Machine-learning estimates, not calculations

Crystal  Space group  Case  Theory  Remark  (2-/3-) level relative to the valence band maximum [eV]
monoclinic HfO2  P21/c  Mo on Hf's site next to Ti on Hf's site  ML-HSE06  shallow levels aren't counted  5.52